Estimates only: a machine-learned model predicted what each named method would give, and no value below is a calculation or measurement. Some random noise has been added.

The ML-predicted HSE06 value of the pair binding energy (positive = bound) for neutral defects for a vacancy of Si next to Ni on Ge's site in zinc-blende SiGe (F-43m, an ordered alloy) is 1.33 eV.
Within ML-predicted HSE06, the cumulative binding energy for the dopant-decorated vacancy NSi3V in α-germanium (remark: all defects neutral) comes to 1.17 eV.
With exchange and correlation described by ML-predicted HSE06, the trapping energy (energy released when the neutral cluster binds one more neutral interstitial) for the SeV complex in diamond cubic Si with the Au_i defect attached is 5.25 eV.
Using ML-predicted HSE06, we find that the trap binding energy (last interstitial only, all species neutral, positive if trapped) for a vacancy with three Mg on neighbouring lattice sites in diamond-cubic germanium (Fd-3m, #227) with zirconium at an interstitial site attached is about 2.3 eV.
We report the ML-predicted HSE06 binding energy of the complex (neutral pair from neutral constituents, isolated defects minus complex) for vanadium at a substitutional site paired with an interstitial zirconium atom in germanium as about 1.77 eV.
In the ML-predicted HSE06 description of the C2V cluster in silicon after capturing an extra hafnium atom between lattice sites, the interstitial detachment energy (cost of moving the added interstitial far from the cluster, all species neutral) is 5.3 eV.
At the ML-predicted HSE06 level, the pairing energy (neutral pair from neutral constituents, > 0 is attractive) for H incorporated on the Ge sublattice complexed with a S interstitial in zinc-blende GeSi (compositionally ordered alloy) is 3.3 eV.
Entry for Cr on Ge's site next to interstitial H in zinc-blende SiGe (F-43m, an ordered alloy): ML-predicted HSE06 binding energy Eb (> 0 is attractive) for neutral pair from neutral constituents = 2.05 eV.
With exchange and correlation described by ML-predicted HSE06, the binding energy (positive if they attract) (between neutral defects) for interstitial Cl next to interstitial Ru in diamond-cubic Ge (Fd-3m) is 0.2 eV.
What does ML-predicted HSE06 give for the trap binding energy (last interstitial only, all species neutral, positive if trapped) of interstitial sulfur trapped by a monovacancy with two Te substituted in its first shell in diamond cubic Si (Fd-3m)? about 3.5 eV.
This section concerns the Mg<sub>Si</sub>-Mo<sub>i</sub> complex in diamond cubic Si, whose pairing energy (> 0 is attractive) for neutral pair from neutral constituents in ML-predicted HSE06 is 2.4 eV.
Checked the ML-predicted HSE06 incremental interstitial binding energy for an extra chlorine atom between lattice sites added to a vacancy with three Ge on neighbouring lattice sites in diamond cubic Si (Fd-3m) (remark: all defects neutral) and got about 3.77 eV.
With ML-predicted HSE06, the Eb (neutral defects, energy released on pairing) for interstitial Li next to interstitial Nb in zinc-blende SiGe (F-43m, an ordered alloy) is 1.1 eV.
